# Machine-learning estimates for real and hypothetical materials

Task: estimate the ML-r2SCAN result for AlZn2LiS4(110) surface (#121).
Answer: surface formation energy 0.62 J/m2

Task: estimate the ML-G0W0 with spin-orbit coupling result for Mg4Te3Se (Pm-3m).
Answer: estimated bandgap energy 1.72 eV

Task: estimate the ML-r2SCAN+U+rVV10 result for NiSb2F12 (#2) (at 300 K).
Answer: lattice thermal conductivity without isotope scattering 2.07 W/(m·K)

Q: What does ML-r2SCAN+rVV10 with HSE06 band edges give for hexagonal Be(0001) deposited on tetragonal FeGa3(101) (remark: this method failed a lab check)?
A: The electron injection barrier is 0.28 eV.

Q: What does ML-r2SCAN give for PdFe3Zr4N6 (#221)?
A: The orientation-averaged linear expansion coefficient α(300 K) is 8.0 ppm/°C.

Task: estimate the ML-HSE06 result for HgAg2ICl3 (#8).
Answer: estimated bandgap energy 2.20 eV

Task: estimate the ML model of a dielectric-dependent hybrid+SOC result for a KTaO3/SrSnO3 heterostructure grown on SrTiO3(001) (remark: this method failed a lab check).
Answer: E_v(KTaO3) - E_v(SrSnO3) 0.40 eV

Task: estimate the ML-r2SCAN result for Co2MnSc3B2C (#127).
Answer: plasma frequency ω_p 2.26 eV